# Predictions of a model fitted to DFT

Crystal & Space group & Case & Method & E$_{surf}$ [J/m2] \\
\hline
Au$_{3}$AlP$_{20}$O$_{56}$ & P$\bar{1}$, #2 & (110) face & ML-r²SCAN+rVV10 & 0.44 \\
Pb$_{4}$AsSe$_{7}$ & Cm, #8 & (001) face & ML-RPBE & 0.03 \\
Pt$_{2}$FeV & P4/mmm, #123 & (101) face & ML-PBEsol & 2.70 \\
CoTi$_{2}$Zr & Cmcm, #63 & (001) face & ML-r²SCAN & 2.04 \\
NdSe2 & P21/c & (212) surface & ML-r²SCAN+rVV10 & 0.78 \\
ZnTa2O5 & Cmmm & (131) surface & ML-r²SCAN+rVV10 & 1.09 \\
PtRuPa8F24 & R3m & (12-32) surface & ML-r²SCAN+rVV10 & 0.77 \\
YHfB$_{4}$ & Cmmm, #65 & (221) face & ML-r²SCAN & 2.35 \\
PrPt2 & Fd-3m & (111) surface & ML-r²SCAN & 1.50 \\
Sn$_{4}$La$_{10}$O$_{3}$ & I4/mmm, #139 & (105) face & ML-r²SCAN & 0.85 \\
Eu2Cl5 & Ibam & (130) surface & ML-r²SCAN+rVV10 & 0.41 \\
Fe$_{6}$Ti$_{5}$Hf & Cmmm, #65 & (021) face & ML-r²SCAN & 2.91 \\
orthorhombic Li$_{3}$AuZnFeAs$_{3}$ & C222$_{1}$ & (301) facet & ML-r²SCAN & 0.57 \\
Ta$_{2}$Ge$_{3}$ & P$\bar{4}$c2, #116 & (001) face & ML-r²SCAN & 1.45 \\
TbNiIn & P-62m & (10-10) surface & ML-r²SCAN & 1.39 \\
La2RhSe & Cmcm & (011) surface & ML-r²SCAN+rVV10 & 0.94 \\